Estimated by a model fitted to DFT

[ML-predicted HSE06] 4H-SiC (space group P63mc), Sc on Si's site next to Zn on C's site: binding energy associated with Sc_Si(0) + Zn_C(+2) → Sc_Si–Zn_C(+2) = 1.46 eV
[ML-estimated HSE06] monoclinic HfO2 (space group P21/c), nearest-neighbour pair of a single Hf interstitial and the O interstitial: binding energy with the Fermi level at the host's own trapped hole's level = -1.23 eV